Rough figures, taken from calculations and perturbed at random.

Turning to Cu dissolved in Ti at 450 K, the approximate r²SCAN segregation energy at the most favorable site amounts to about -0.66 eV.
System: La dissolved in Ni at 900 K; functional: approximate r²SCAN; segregation energy at the most favorable site: -2.4 eV.
The approximate r²SCAN data give the segregation energy at the most favorable site for Tl dissolved in Ru at 450 K as about -1.43 eV.
For Zn in hcp Co at 400 K, the approximate r²SCAN segregation energy at the most favorable site is -0.2 eV.
